Machine-learning estimates, not calculations

ML-r2SCAN+rVV10 predicts that the CaSe(100)/TlBiS$_{2}$(10$\bar{1}$4) interface has an interfacial work of separation of 0.96 J m-2.